Estimates, from a fitted model

Table 1. Selected properties of Au0.98Mg0.02. ML-estimated Young's modulus: 67 GPa